# Predictions of a model fitted to DFT for materials that may not exist (not simulated directly)

With ML-r2SCAN+rVV10 with HSE06 band edges, we obtain for InGaZnO₄(112̄0) [R3m] on CuCl(110) [F4̄3m] a valence band offset of the film with respect to the substrate of -2.00 eV.

Calculations on YSiTe3 (R-3) with ML-r2SCAN yield a hole effective mass of 0.97 m₀.

Calculations on HfNiCl₆ (0001) (P3̄1c, trigonal) with ML-r2SCAN+rVV10 yield an E_vac − E_VBM of 7.78 eV.

Calculations on the 1L MoSi₂N₄/RuO₂(110) interface with ML-r2SCAN+rVV10 yield an ideal work of separation (unrelaxed) of 0.39 J/m2.

With ML-r2SCAN with hybrid band edges, after melting in r2SCAN, we obtain for amorphous Al0.5Hf0.5O1.27N0.32 on SiGe (remark: this method failed a lab check) a conduction band offset of the insulator with respect to the semiconductor of 1.74 eV.

Calculations on AlVO4 (I41md) (at 300 K) with ML-r2SCAN yield an isotopically pure κph of 7.0 W/m-K.

With ML-HSE06, we obtain for Mo₂RhCsO₈ (P3̄m1, trigonal) a predicted bandgap energy of 3.45 eV.

Calculations on a β-Al₀.₂₅In₀.₂₅Ga₁.₅O₃/β-Al₁.₅In₀.₂₅Ga₀.₂₅O₃ heterostructure on a (001) β-Al₀.₇₅Ga₁.₂₅O₃ substrate with an ML model of a dielectric-dependent hybrid + spin-orbit coupling (remark: this method failed a lab check) yield a conduction band offset of the second layer with respect to the first layer of 0.90 eV.

Calculations on KSi₂P₃ (P3̄1m, trigonal) (calculated at 300 K) with ML-r2SCAN yield an isotopically pure κph of 5.5 W/m-K.

With ML-r2SCAN, we obtain for Rh₄Ni₃Sb (I4/mmm, tetragonal) a free-carrier plasma frequency of 3.75 eV.

Calculations on Na₃I₂Cl (I4/mmm, tetragonal) with ML-r2SCAN+rVV10 yield a conduction-band effective mass of 0.33 m₀.

Calculations on In0.5625Al0.4375As0.5P0.5/Al0.3125Ga0.6875As0.625P0.375 on InP(110) with ML-HSE06 + spin-orbit coupling (remark: this method failed a lab check) yield a valence band offset of the first layer with respect to the second layer of -0.29 eV.